Estimates only: a machine-learned model predicted what each named method would give, and no value below is a calculation or measurement. Some random noise has been added.

ML-predicted HSE06 | the complex formed when a single Ti interstitial joins the Mg3V cluster in Si (remark: all defects neutral) | incremental interstitial binding energy | about 2.0 eV
For the binding energy (neutral pair relative to its separate neutral parts, positive if bound) of the nearest-neighbour configuration of one Sb atom in place of a host Ge atom and a single Ru interstitial in SiGe, ML-predicted HSE06 yields about 0.5 eV.
ML-predicted HSE06 puts the neutral-state binding energy for one F atom in place of a host Si atom next to Nb at an interstitial site in SiGe, ordered as zinc blende (the real alloy is random) at 2.4 eV.
The value we adopt for the ML-predicted HSE06 pair dissociation energy (energy needed to split the neutral pair into isolated neutral defects) of Be occupying one Ge site as a nearest neighbour of O on a host lattice site in Ge is 1.49 eV.
The predicted total complex binding energy (summed formation energies of the neutral constituents minus that of the neutral cluster) for a vacancy whose nearest neighbours include two Sn and two Mg in Ge (Fd-3m), using ML-predicted HSE06, is 3.91 eV.
ML-predicted HSE06 puts the binding energy (neutral pair relative to its separate neutral parts, positive if bound) for the Ta_Si substitutional defect with F substituting for Si as its nearest neighbour in silicon at about 2.7 eV.
In the ML-predicted HSE06 description of the W interstitial next to P on a host lattice site in germanium (remark: all defects neutral), the binding energy is about 0.41 eV.
We consider the 1NN complex of one Te atom in place of a host Si atom with one Zn atom in an interstitial position in silicon (remark: all defects neutral), for which the ML-predicted HSE06 pairwise binding energy is about 0.3 eV.
The predicted neutral-pair binding energy for an interstitial Cu atom adjacent to one Cr atom in place of a host Si atom in SiGe, ordered as zinc blende (the real alloy is random), using ML-predicted HSE06, is 1.6 eV.
In ML-predicted HSE06, the neutral binding energy (referenced to the two isolated neutral defects, positive if pairing is favoured) associated with a single Al interstitial paired with the Pt interstitial at nearest-neighbour distance in Si is 0.8 eV.
Note that the ML-predicted HSE06 neutral complex binding energy for the nearest-neighbour configuration of the Nb interstitial and the B interstitial in SiGe, ordered as zinc blende (the real alloy is random) is 1.59 eV.
The complex binding energy (sum of the two neutral formation energies minus that of the neutral pair) obtained with ML-predicted HSE06 for interstitial B with a single Mo interstitial as its nearest neighbour in Si (Fd-3m) is 1.97 eV.
If ML-predicted HSE06 is used for the vacancy-centred Se3SnV cluster in germanium, the resulting vacancy-dopant cluster binding energy (amount by which the neutral cluster lies below all its isolated neutral parts) is 6.7 eV.
Evaluating the pair binding strength (energy by which the neutral pair lies below its separate neutral constituents) for In at a site normally held by Ge in the first coordination shell of Ga on a host lattice site in Ge with ML-predicted HSE06 gives about 0.5 eV.
Applied to the C interstitial attached to the dopant-decorated vacancy N2V in Ge, ML-predicted HSE06 gives the capture energy (drop in energy on adding one neutral interstitial to the neutral cluster) as 2.9 eV.
